ML-r²SCAN gives BaAlSiN3 (Cc) (temperature: 300) an isotope-pure κ$_{ph}$ at T = 300 K, averaged over directions (BTE, r2SCAN) of 15.7 W/(m K).
ML-HSE gives tetragonal ScSeU (P4/nmm) a predicted band gap of 0.00 eV.
ML-r²SCAN predicts that NaBi4Pd4PtAu2 (C2/m) has an ω$_{p}$ of 4.11 eV.
ML-r²SCAN gives La2Rh2Al (Immm) a formation energy of -0.82 eV/atom.
ML-r²SCAN gives monoclinic ordered BaPtSi$_{0.5}$Sn$_{1.5}$ (Cm) an ω$_{p}$ of 3.56 eV.
ML-r²SCAN gives HfZrAu2O5 (P1) a predicted band gap of 0.95 eV.
ML-r²SCAN gives CdMg7S8 (F-43m) a shear elastic modulus of 21.3 GPa.
ML-r²SCAN gives a dilute solid solution of zinc in cubic Cu (copper) (Im$\bar{3}$m) a solution energy E$_{sol}$ (elemental solute reference) of -0.23 eV.
ML-HSE gives Y2SeO6 (P6322) a predicted band gap of 4.20 eV.
ML-r²SCAN predicts that Rb2SrVO3N (P-1) has a r2SCAN-calculated ε$_{inf}$ of 3.27.
ML-r2SCAN on a learned potential's paths predicts that interstitial Ca (Ca$_{i}$) diffusion in tetragonal ordered CaHf$_{0.25}$Ti$_{0.75}$O$_{3}$ (I4mm) (ion charge: 2, path: the easiest) has a migration energy barrier of 0.55 eV.
ML-r²SCAN gives a stack with a mixed oxide of silver (50%) and radium (50%) between amorphous SiO$_{2}$ and amorphous HfO$_{2}$ (remark: a learned potential made the glass; this method failed a lab check; the HfO2 is largely crystalline) a change in threshold voltage of -1.214 V.
ML-r2SCAN+U gives the trigonal Fe$_{8}$Ni$_{9}$O$_{25}$Sb$_{2}$ (11$\bar{2}$0) surface (P3m1) an IP of 5.21 eV.
ML-r2SCAN+U predicts that monoclinic C$_{6}$H$_{10}$CoO$_{6}$ (C2/c) has a predicted band gap of 3.32 eV.
ML-r²SCAN predicts that monoclinic BaCdO$_{8}$Te$_{2}$ (C2/m) has a hole mass of 2.85 mₑ.
ML-r2SCAN+rVV10 gives the ThTe$_{2}$ homobilayer (remark: this method failed a lab check) a work of separation of 0.255 J/m².